These calculated values have been blurred a little, so none is exact

Formula, Symmetry, System, Method, Remark, Result
ordered Hf0.5Zr0.5O2, Pc, "Ga_{Hf}-W_{Hf}, modeled as an ordered alloy", approximate HSE06, the host may rearrange around Ga_Hf(+1); a level of Ga_Hf–W_Hf may be missing, complex binding energy (energy released on pairing) for Fermi level at the host's own trapped hole's level 0.2 eV
wurtzite GaN, P63mc, Ca on Ga's site next to S on N's site, approximate HSE06, -, complex binding energy (energy released on pairing) for (Ca_{Ga}–S_{N})^{•} from Ca_{Ga}^{×} + S_{N}^{•} -0.03 eV
monoclinic HfO2, P21/c, interstitial H next to interstitial O, approximate HSE06, -, (+2/+1) thermodynamic transition level above the valence band edge 0.13 eV
argutite (GeO2), -, N_{O}-Si_{Ge}, approximate HSE06, N_O–Si_Ge(+5) may not be converged; N_O–Si_Ge(+4) has rearranged away from the named sites, (+5/+4) thermodynamic transition level above the valence band edge 0.2 eV
anatase TiO2, -, Nb_{Ti}-H_{i}, approximate HSE06, -, complex binding energy (energy released on pairing) for (Nb_{Ti}–H_{i})^{••} from Nb_{Ti}^{•} + H_{i}^{•} -0.3 eV
4H-SiC, -, P_{Si}-Ti_{Si}, approximate HSE06, -, complex binding energy (energy released on pairing) for Fermi level at the conduction band minimum 0.33 eV
InGaZnO4, P2/m, "Sn_{Ga}-V_{Ga}, modeled as an ordered alloy", approximate HSE06, the host may rearrange around Sn_Ga–v_Ga(+1); the host may rearrange around v_Ga(0); v_Ga can rearrange into a lower defect, complex binding energy (energy released on pairing) for (Sn_{Ga}–V_{Ga})^{•} from Sn_{Ga}^{•} + V_{Ga}^{×} 0.02 eV
bixbyite In2O3, Ia-3, C_{O}-Ti_{In}, approximate HSE06, -, complex binding energy (energy released on pairing) for (C_{O}–Ti_{In})^{•} from C_{O}^{••} + Ti_{In}^{•} + 2 e⁻ 0.81 eV
wurtzite AlN, -, C_{N}-Li_{Al}, approximate HSE06, C_N–Li_Al can rearrange into a lower defect, complex binding energy (energy released on pairing) for (C_{N}–Li_{Al})′′′ from C_{N}′ + Li_{Al}′′ -1.82 eV
ZB GaAs, -, Si_{As}-V_{Ga}, approximate HSE06, Si_As–v_Ga can rearrange into a lower defect; v_Ga can rearrange into a lower defect, complex binding energy (energy released on pairing) for (Si_{As}–V_{Ga})′′′ from Si_{As}′ + V_{Ga}′′ -0.22 eV
Ga2O3, C2/m, "S migration by the vacancy mechanism, β-phase, on O's site, paired with a vacancy of O, charge +2", approximate HSE06, -, Em along [0 1 0] 2.09 eV
diamond-cubic Ge, -, "Au interstitial migration, q = +1", approximate HSE06, -, energy barrier for three-dimensional migration 0.34 eV